Calculated results with some random noise added

A complex of a substitutional indium impurity and a substitutional bismuth impurity in diamond cubic Si (Fd-3m) was studied in approximate HSE06 hybrid DFT, where its binding energy (positive if they attract) (between neutral defects) equals 1.19 eV.
Within approximate HSE06 hybrid DFT, a complex of a nitrogen vacancy and a lithium-for-aluminum substitution in wurtzite AlN (P6_3mc) is found to have a binding energy (positive if they attract) (Li_Al(0) + v_N(+2) → Li_Al–v_N(+2)) of 2.4 eV.